Surrogate-model predictions for real and hypothetical materials (not calculations)

ML-r²SCAN+U run on Cr2NaCs2BrO5 (space group Pm) finished: predicted lowest direct bandgap = 1.61 eV